Machine-learning estimates, not calculations

ML-estimated r²SCAN+rVV10 gives Pt (111) [Fm-3m] deposited on BaHI (001) [P4/nmm] (remark: this method failed a lab check: work of separation) a work of separation of 0.81 J/m².

ML-estimated r²SCAN+rVV10 gives WB (112) (α-MoB structure) with an Os (0001) overlayer (remark: this method has passed no lab check, and failed one on pairs that react) a work of separation of 5.29 J/m².

ML-estimated r²SCAN+rVV10 gives P63/mmc Ru(0001) on P-3m1 PtTe2(0001) a work of separation of 2.1 J/m².

ML-estimated r²SCAN+rVV10 predicts that AgGaTe2 (110) [I-42d] deposited on As2Te3 (201) [C2/m] has a work of separation of 0.23 J/m².

ML-estimated r²SCAN+rVV10 predicts that MoS2 (0001) [P63/mmc] deposited on TlBiTe2 (01-12) [R-3m] has a work of separation of 0.23 J/m².

ML-estimated r²SCAN+rVV10 gives Na4OI2 (001) [I4/mmm] deposited on BaHfN2 (001) [P4/nmm] a work of separation of 0.26 J/m².

ML-estimated r²SCAN+rVV10 gives Pt2Ge3 (001) [Pnma] deposited on Sr4As2O (001) [I4/mmm] (remark: this method failed a lab check: work of separation) a work of separation of 1.27 J/m².

ML-estimated r²SCAN+rVV10 predicts that ScB2 (11-20) [P6/mmm] deposited on Ti (10-11) [P63/mmc] has a work of separation of 4.48 J/m².

ML-estimated r²SCAN+rVV10 gives P6/mmm AlB2(0001) on Immm Rb2PtS2(001) (remark: this method failed a lab check: work of separation) a work of separation of 0.59 J/m².

ML-estimated r²SCAN+rVV10 predicts that I4/mmm WSi2(001) on P4/nmm BiOI(001) (remark: this method failed a lab check: work of separation) has a work of separation of 0.32 J/m².

ML-estimated r²SCAN+rVV10 predicts that Cu3Au (100) [Pm-3m] deposited on Ba4Sb2O (001) [I4/mmm] (remark: this method failed a lab check: work of separation) has a work of separation of 1.31 J/m².

ML-estimated r²SCAN+rVV10 gives Pb (100) [Fm-3m] deposited on Fe2B (001) [I4/mcm] a work of separation of 2.3 J/m².

ML-estimated r²SCAN+rVV10 predicts that Pt2B (0001) [P63/mmc] deposited on BN (111)B [F-43m] (remark: this method failed a lab check: work of separation) has a work of separation of 1.94 J/m².

ML-estimated r²SCAN+rVV10 gives Fe2O3 (10-11) [R-3c] deposited on Bi2Te2Se (0001) [R-3m] a work of separation of 0.4 J/m².

ML-estimated r²SCAN+rVV10 gives Pd (110) [Fm-3m] deposited on CuSe2 (001) [Pnnm] a work of separation of 2.52 J/m².

ML-estimated r²SCAN+rVV10 gives BaSb2O6 (11-20) [P-31m] deposited on BaTiO3 (100) [Amm2] a work of separation of 1.14 J/m².